amorphous Si14As16Se26Te44 | ML-r2SCAN+D3 (remark: a learned potential made the glass) | energy of formation per atom: 0.0 eV/atom
amorphous Si0.48Ta0.45Al0.07O1.31N0.59 | ML-r2SCAN meta-GGA (remark: a learned potential made the glass) | energy of formation per atom: -2.3 eV/atom
amorphous Si14Ga17Ge6Se63 | ML-r2SCAN+D3 (remark: a learned potential made the glass) | energy of formation per atom: -0.4 eV/atom
amorphous Se85Ga10Sb5 | ML-r2SCAN+D3 (remark: a learned potential made the glass) | energy of formation per atom: -0.1 eV/atom
amorphous SiO2-SrO (molar ratio 61:39) | ML-r2SCAN meta-GGA (remark: a learned potential made the glass) | energy of formation per atom: -3.1 eV/atom
amorphous SiO2-Ta2O5-Al2O3 (molar ratio 58.2:28.4:13.5) | ML-r2SCAN meta-GGA (remark: a learned potential made the glass) | energy of formation per atom: -3.0 eV/atom
amorphous Cu53Si41Mg6 oxide | ML-r2SCAN meta-GGA (remark: a learned potential made the glass) | energy of formation per atom: -2.4 eV/atom
amorphous Ta2O5-SiO2-Y2O3-TiO2 (molar ratio 50.4:30.4:9.6:9.6) | ML-r2SCAN meta-GGA (remark: a learned potential made the glass) | energy of formation per atom: -3.0 eV/atom
amorphous S59Sb14Ge14In13 | ML-r2SCAN+D3 (remark: a learned potential made the glass) | energy of formation per atom: -0.4 eV/atom
amorphous Si0.51Y0.31Mg0.18O1.25N0.27 | ML-r2SCAN meta-GGA (remark: a learned potential made the glass) | energy of formation per atom: -2.9 eV/atom
amorphous S59Al41 oxynitride with 34% N | ML-r2SCAN meta-GGA (remark: a learned potential made the glass) | energy of formation per atom: -1.9 eV/atom
amorphous SiO2-La2O3-Al2O3 (molar ratio 72.6:21:6.4) | ML-r2SCAN meta-GGA (remark: a learned potential made the glass) | energy of formation per atom: -3.2 eV/atom